Estimates for ideal, clean interfaces

Fm-3m lead (111) on a Pmmn Cu<sub>3</sub>Al (001) substrate by surrogate r²SCAN+rVV10 -> interfacial work of separation 1.72 J m⁻²
Pt<sub>3</sub>Sn (111)/magnesium oxide (110) (rock salt type) by surrogate r²SCAN+rVV10 (remark: this method failed a lab check: a work of adhesion's change between two substrates) -> interfacial work of separation 1.8 J m⁻²
Fm-3m praseodymium dihydride (110) on a P-4m2 Si<sub>3</sub>Ge (112) [diamond structure (110)] substrate by surrogate r²SCAN+rVV10 (remark: this method failed a lab check: work of separation) -> interfacial work of separation 2.28 J m⁻²
P6/mmm LaGa<sub>2</sub> (10-11) on a P2<sub>1</sub>3 ruthenium monosilicide (110) substrate by surrogate r²SCAN+rVV10 (remark: this method failed a lab check: work of separation) -> interfacial work of separation 2.7 J m⁻²
Cmcm zirconium disilicide (010) on a Cmcm CaAg (111) substrate by surrogate r²SCAN+rVV10 -> interfacial work of separation 2.14 J m⁻²
P-3m1 Mg3Sb2(0001) on Cmc21 Cs2S3(110) by surrogate r²SCAN+rVV10 -> interfacial work of separation 0.52 J m⁻²
P6<sub>3</sub>/mmc ruthenium (10-11) on a Pnma titanium monosilicide (210) substrate by surrogate r²SCAN+rVV10 -> interfacial work of separation 4.94 J m⁻²
Pm-3m RuAl(110) on I4/mcm Ta2Si(112) by surrogate r²SCAN+rVV10 -> interfacial work of separation 4.33 J m⁻²
Pm-3m NdCd (100) on an Im-3m potassium (110) substrate by surrogate r²SCAN+rVV10 -> interfacial work of separation 0.7 J m⁻²
P6/mmm La<sub>10</sub>Si<sub>8</sub>O<sub>3</sub> (10-10) on a R-3c rhodium trifluoride (01-12) substrate by surrogate r²SCAN+rVV10 (remark: this method failed a lab check: work of separation) -> interfacial work of separation 3.27 J m⁻²
Fm-3m rhodium (111) on a P4<sub>2</sub>/mnm titanium dioxide (101) substrate by surrogate r²SCAN+rVV10 (remark: this method failed a lab check: work of separation) -> interfacial work of separation 1.64 J m⁻²
Pn-3m SiC<sub>2</sub>N<sub>4</sub> (100) on a Pmn2<sub>1</sub> AgCd<sub>2</sub>GaS<sub>4</sub> (100) substrate by surrogate r²SCAN+rVV10 -> interfacial work of separation 1.34 J m⁻²
Pm-3m CsHgF<sub>3</sub> (100) on a F-43m cadmium telluride (110) substrate by surrogate r²SCAN+rVV10 -> interfacial work of separation 0.87 J m⁻²
Pa-3 palladium diarsenide (110) on an Im-3m molybdenum (110) substrate by surrogate r²SCAN+rVV10 -> interfacial work of separation 3.38 J m⁻²
I4/mmm TaNi<sub>2</sub> (112) on a Fm-3m silver (100) substrate by surrogate r²SCAN+rVV10 -> interfacial work of separation 2.59 J m⁻²
P4/mmm TiAlN2(001) [rock salt (100)] on P-3m1 CaCd2P2(0001) by surrogate r²SCAN+rVV10 (remark: this method failed a lab check: work of separation) -> interfacial work of separation 1 J m⁻²
Pm-3m YMg (110) on a F-43m SiGe (110) substrate by surrogate r²SCAN+rVV10 (remark: this method failed a lab check: work of separation) -> interfacial work of separation 2.84 J m⁻²
Fm-3m tantalum carbide (100) on a Pnma titanium monosilicide (210) substrate by surrogate r²SCAN+rVV10 -> interfacial work of separation 1.84 J m⁻²
P-4m2 InGaP<sub>2</sub> (112) [zincblende (110)] on a Pnma lanthanum gallate (100) substrate by surrogate r²SCAN+rVV10 -> interfacial work of separation 1.48 J m⁻²
Im-3m lithium (111) on a Fm-3m cobalt (111) substrate by surrogate r²SCAN+rVV10 -> interfacial work of separation 2.15 J m⁻²
Cmcm CaAg(010) on Cmcm HfSi2(021) by surrogate r²SCAN+rVV10 -> interfacial work of separation 1.83 J m⁻²
P4/nmm InBi(001) on Pnma CaTiO3(010) by surrogate r²SCAN+rVV10 (remark: this method failed a lab check: work of separation) -> interfacial work of separation 0.43 J m⁻²
cerium (111)/dinickel silicide (210) (Co2Si type) by surrogate r²SCAN+rVV10 (remark: this method has passed no lab check, and failed one on pairs that react) -> interfacial work of separation 3.25 J m⁻²
Pm-3m YAg (111) on a Fm-3m germanium telluride (111) substrate by surrogate r²SCAN+rVV10 (remark: this method failed a lab check: work of separation) -> interfacial work of separation 2.36 J m⁻²
Fm-3m lead (100) on a Cmcm nickel monoboride (010) substrate by surrogate r²SCAN+rVV10 -> interfacial work of separation 1.72 J m⁻²
F-43m zinc telluride (100) on a R-3m LiRhO<sub>2</sub> (10-14) substrate by surrogate r²SCAN+rVV10 -> interfacial work of separation 1.15 J m⁻²
Cmcm LaRh (111) on a Pm-3m HfRu (110) substrate by surrogate r²SCAN+rVV10 -> interfacial work of separation 3.32 J m⁻²
Ca(111) on ZnTiO3(0001) (ilmenite structure) by surrogate r²SCAN+rVV10 (remark: this method failed a lab check: a work of adhesion's change between two substrates) -> interfacial work of separation 2.2 J m⁻²
P-62m TaN(11-20) on P63/mmc WS2(0001) by surrogate r²SCAN+rVV10 (remark: this method failed a lab check: work of separation) -> interfacial work of separation 0.29 J m⁻²
P4/mmm MnIr(110) on Fd-3m Si(110) by surrogate r²SCAN+rVV10 (remark: this method failed a lab check: work of separation) -> interfacial work of separation 4 J m⁻²
P63/mmc Zr2InN(10-10) on R-3m PtCoO2(01-12) by surrogate r²SCAN+rVV10 -> interfacial work of separation 2.28 J m⁻²
Fddd TiSi2(010) on P63/mmc Pm(0001) by surrogate r²SCAN+rVV10 -> interfacial work of separation 2.67 J m⁻²